Estimates for ideal, clean interfaces

When monoclinic ditellurium pentoxide (100) covered by tetragonal barium titanate (100) is calculated with ML-predicted r2SCAN+rVV10, the work of separation is 0.9 J/m².

When tetragonal copper cadmium germanium selenide (001) covered by cubic MgAg(100) is calculated with ML-predicted r2SCAN+rVV10 (remark: this method failed a lab check: work of separation), the work of separation is 1.4 J/m².

We ran ML-predicted r2SCAN+rVV10 on tetragonal hafnium oxide (100) covered by cubic YZn(111) (remark: this method failed a lab check: work of separation) and found that its work of separation is 1.6 J/m².

We ran ML-predicted r2SCAN+rVV10 on B2 TiRe(110) covered by cubic cobalt aluminide (110) and found that its work of separation is 4.9 J/m².

When Pm-3m TbZn(100) on I-42d SiO2(100) is calculated with ML-predicted r2SCAN+rVV10 (remark: this method failed a lab check: work of separation), the work of separation is 3.1 J/m².

We ran ML-predicted r2SCAN+rVV10 on orthorhombic barium zinc fluoride (010) covered by MoSi2-type TaNi2(001) (remark: this method failed a lab check: work of separation) and found that its work of separation is 0.5 J/m².

When P-62m Pd2Si(10-10) on P-62m NaO(10-10) is calculated with ML-predicted r2SCAN+rVV10 (remark: this method failed a lab check: work of separation), the work of separation is 1.3 J/m².

When monoclinic cobalt monogermanide (001) covered by tetragonal tin(100) is calculated with ML-predicted r2SCAN+rVV10, the work of separation is 2.6 J/m².

We ran ML-predicted r2SCAN+rVV10 on monoclinic scandium tantalate (010) covered by orthorhombic ScAlN2(010) [wurtzite (10-10)] and found that its work of separation is 1.8 J/m².

We ran ML-predicted r2SCAN+rVV10 on antifluorite sodium oxide (110) covered by chalcopyrite magnesium germanium phosphide (110) and found that its work of separation is 1.6 J/m².

We ran ML-predicted r2SCAN+rVV10 on rhombohedral KLaO2(0001) covered by cubic YMg(100) (remark: this method failed a lab check: work of separation) and found that its work of separation is 0.3 J/m².

We ran ML-predicted r2SCAN+rVV10 on P63/mmc C(0001) on Fm-3m Ag(111) and found that its work of separation is 0.5 J/m².